{"formula": "Al2Se2S", "sg": "C2/m", "case": "T = 300 K", "xc": "ML-r2SCAN+rVV10", "median group velocity of heat-carrying phonons [km/s]": 2.55}